# Learned estimates of DFT results for known or invented materials

When La$_2$SrGeN$_4$ (Cmcm, no. 63) is calculated with ML-DFT (r2SCAN), the non-SOC r2SCAN band gap is 1.03 eV.
When Y$_2$MoO$_7$ (P2$_1$/c, no. 14) is calculated with ML-r²SCAN + spin-orbit coupling, the spin-splitting parameter α of the conduction band is 0.0000 eV Å.